Surrogate-model predictions

Within ML-estimated HSE06, a pair made of C in an interstitial position and a W-on-Hf substitution (C(i)–W(Hf)) in HfO2 [Pca2_1, #29] (remark: shallow levels aren't counted) is found to have an Ec − ε(2+/+) of 3.1 eV.
A pair made of Mn in an interstitial position and a B-on-C substitution (Mn(i)–B(C)) in 4H-SiC [P6_3mc, #186] was studied in surrogate HSE06 (remark: shallow levels aren't counted), where its ε(+/0) − Ev equals 1.82 eV.
Within ML-estimated HSE06, a pair made of P at a substitutional site and Ge at a substitutional site (P(Si)–Ge(Si)) in diamond cubic Si [Fd-3m, #227] is found to have a pairing energy for Ge(Si)^{0} + P(Si)^{+} → (Ge(Si)–P(Si))^{+} (isolated defects minus complex) of -0.01 eV.
A pair made of a Ga-on-O substitution and an As-on-Si substitution (Ga(O)–As(Si)) in α-quartz SiO2 [P3_221, #154] was studied in ML-estimated HSE06 (remark: shallow levels aren't counted), where its ε(0/−) − Ev equals 5.94 eV.
C on N's site next to Ti on Ga's site in wurtzite GaN [P63mc] was studied in ML-predicted HSE06, where its pairing energy for neutral pair from neutral constituents (isolated defects minus complex) equals 2.82 eV.